Source of all values: a machine-learned model estimating the named method's output, not calculations or measurements. Some random noise has been added.

Going by ML-predicted DFT-HSE06, the binding energy (positive if they attract) (between neutral defects) for a vacancy on the Te sublattice complexed with an As-on-Zn substitution (V_{Te}–As_{Zn}) in cubic TeZn should be 1.7 eV.
The association energy for neutral pair from neutral constituents (energy released on pairing) that ML-predicted DFT-HSE06 assigns to a nearest-neighbor Zr_i–Cl_F pair in cubic calcium difluoride is -0.04 eV.
Going by ML-predicted DFT-HSE06, the E_bind (isolated defects minus complex) for neutral pair from neutral constituents for the Ru-Ag pair (Ru_{i}–Ag_{Hf}) in monoclinic hafnia should be 5.6 eV.
Property: pair binding energy (neutral defects, isolated defects minus complex); system: the Hf$_{\mathrm{i}}$-Re$_{\mathrm{Si}}$ associate in 4H-silicon carbide; ML-predicted DFT-HSE06 value: 2.95 eV.
Going by ML-predicted DFT-HSE06, the binding energy of the complex for neutral defects (energy cost of separating the pair) for the Br_O–F_O pair in α-SnO should be about 0.6 eV.
Result for In on Ti's site next to P on O's site in anatase TiO2 (I41/amd), ML-predicted DFT-HSE06 level, E_bind (neutral defects, > 0 is attractive): 1.52 eV.
In this work, the pairing energy for neutral pair from neutral constituents (energy cost of separating the pair) for antimony at the tellurium position adjacent to copper at the cadmium position in zinc-blende CdTe at the ML-predicted DFT-HSE06 level is 0.18 eV.
[ML-predicted DFT-HSE06] The complex binding energy (neutral pair from neutral constituents, isolated defects minus complex) for a complex of interstitial oxygen and an interstitial hafnium atom in Cu2O (Pn-3m) is about 2.15 eV.
ML-predicted DFT-HSE06 binding energy (positive if they attract) (between neutral defects) for Te on C's site next to interstitial Ni in 4H-SiC (P63mc): about -0.12 eV.
Density functional theory with ML-predicted DFT-HSE06 puts the pairing energy (isolated neutral defects minus neutral pair, positive if bound) for ML WS2 containing an added W atom on top of the layer and one Te atom in place of a host S atom as nearest neighbours at about 0.5 eV.
The pairing energy (energy cost of separating the pair) for neutral pair from neutral constituents for the Mg–Au complex (Mg_W–Au_i) in tungstenite (tungsten(IV) sulfide) (P6_3/mmc), according to ML-predicted DFT-HSE06, is 1.66 eV.
Here the association energy for neutral pair from neutral constituents (positive if bound) for Sc on La's site next to interstitial Al in rhombohedral LaAlO3 (R-3c) is given by ML-predicted DFT-HSE06 as 3.16 eV.
The binding energy (positive if they attract) (between neutral defects) that ML-predicted DFT-HSE06 assigns to a nearest-neighbor As_Se–Ru_Zn pair in ZnSe is 2.99 eV.
In this work, the binding energy (drop in energy from two distant neutral defects to one neutral pair) for ML WS2 with a single Si atom replacing S sitting right next to the V_S defect at the ML-predicted DFT-HSE06 level is about 0.36 eV.
Method: ML-predicted DFT-HSE06; property: E_bind for neutral pair from neutral constituents (> 0 is attractive); structure: a H_i-V_O pair in quartz-type GeO2; value: 2.6 eV.
